Properties predicted by machine learning for known or invented materials.

Ra2NpGeO6 (space group C2/m) by ML-r2SCAN+U shifted to the HSE06 gap -> n(589 nm) 2.09
tetragonal Si₃Ge(112) [diamond structure (110)]/trigonal HfS₂(0001) heterojunction by ML-r2SCAN+rVV10 with HSE06 band edges -> conduction band offset (Si₃Ge relative to HfS₂) 0.13 eV